Learned estimates of DFT results (not first-principles results).

formula  symmetry  system  theory  remark  result
tetragonal WSi₂(101) contact on cubic ZnS(110)  -  -  ML-r2SCAN+rVV10 with HSE06 band edges  this method failed a lab check  electron barrier 1.15 eV
Li₃La₄ZnSbO₄Te₃  Cm, no. 8  substitutional Pt impurity at the La site  an ML model of the study of a defect (r2SCAN, against HSE06's band edges)  further charges may be stable  defect's formation energy in mid-gap, under the growth that favours it 2.99 eV
trigonal ZrS₂(0001) deposited on hexagonal MoSe₂(0001)  -  -  ML-r2SCAN+rVV10 with HSE06 band edges  -  valence offset (film less substrate) -1.21 eV
Zr5SnGe  P4/mmm  (001) surface  ML-DFT-r2SCAN  -  work function 4.06 eV
Y₂ErZnGa₂Sn₆(022̄1) surface  R3m, no. 160  -  ML-DFT-r2SCAN  -  surface energy 0.77 J/m²
TiIrCu  Cmcm, no. 63  one titanium and one iridium atom with their lattice sites swapped, charge: 0  ML-DFT-r2SCAN  -  energy to exchange two nearby atoms 1.60 eV
ZrRh₃ contact on H-terminated diamond(110)  -  -  ML-DFT-r2SCAN  -  interface energy 1.02 J/m²
Cd₈In₃Sc₂  Cmmm, no. 65  -  ML-DFT-r2SCAN  -  plasma frequency 4.20 eV
hexagonal NbN(101̄0) contact on perovskite YCrO₃(100)  -  -  ML-r2SCAN+rVV10 with HSE06 band edges  this method failed a lab check  electron barrier 2.18 eV
CuAlSn2  P-1  -  ML-DFT-r2SCAN  -  shear modulus 25.8 GPa
junction between SiGe (Ge fraction 0.125) and Si₀.₀₃₁₂₅Ge₀.₈₇₅Sn₀.₀₉₃₇₅, (110) orientation, at the in-plane lattice constant of Si  -  -  ML-HSE06 + SOC  this method failed a lab check  electron barrier from the first layer into the second -0.08 eV
tetragonal BaTe₂(100) deposited on λ-NdBO₃(011)  -  -  ML-r2SCAN+rVV10 with HSE06 band edges  4f levels left out  valence offset (film less substrate) 3.38 eV
Ga–Sn–Al–O glass (14.2 at.% Ga, 13.4 at.% Sn, 9.7 at.% Al and 62.7 at.% O)  -  -  ML-r2SCAN+rVV10  a learned potential made the glass  formation energy -2.17 eV/atom
Sr₅Cu₂Au  I4/mcm, no. 140  -  ML-DFT-r2SCAN  -  energy of formation -0.23 eV per atom
LiHgO  I4/mmm, no. 139  O vacancy  ML-DFT-HSE06  further charges may be stable  transition level above valence band (+1/0) 0.72 eV
tetragonal AlGaAs₂(001) [zincblende (100)] deposited on tetragonal CaO₂(001)  -  -  ML-r2SCAN+rVV10 with HSE06 band edges  -  valence offset (film less substrate) 1.97 eV
Ba₄DyO(BO₃)₃  Cm, no. 8  one barium and one dysprosium atom with their lattice sites swapped, charge: 0  ML-r2SCAN+rVV10  -  energy to exchange two nearby atoms 1.52 eV
RbNa₃P₄O₁₂·4H₂O  Imm2, no. 44  -  ML-DFT-r2SCAN  -  mean electron mass 0.53 electron masses
Cu₂CdGeSe₂S₂  Fmm2, no. 42  S vacancy, under the most favorable growth conditions for the defect  ML-r2SCAN with HSE06 band edges  further charges may be stable  formation energy with Fermi level in mid gap 1.40 eV
amorphous As90La10 oxide  -  -  ML-DFT-HSE06  a learned potential made the glass  predicted gap with tail states 4.44 eV
CaGa₄O₇(010) surface  Pmn2₁, no. 31  from the bulk band edges  ML-DFT-HSE06  -  ionization potential 8.42 eV
Mn2Ag  Fd-3m  -  ML-DFT-r2SCAN  -  energy of formation 0.10 eV per atom
Gd₆MoO₁₂  R3̄, no. 148  -  ML-DFT-r2SCAN  -  shear modulus 66 GPa
MgB₂C₂  Cmce, no. 64  substitutional Dy impurity at the Mg site  ML-DFT-HSE06  further charges may be stable; 4f levels left out  transition level above valence band (+1/0) 1.58 eV